Output of a DFT surrogate for possibly hypothetical materials (not calculations):

We ran ML-r2SCAN+rVV10 on a stack of two ZrTe$_{2}$ monolayers (remark: this method failed a lab check) and found that its work of separation is 0.323 J/m².